# Neural-network predictions

With ML-r²SCAN, we obtain for V4WMn3 in P4/mmm an ω_p of 3.76 eV.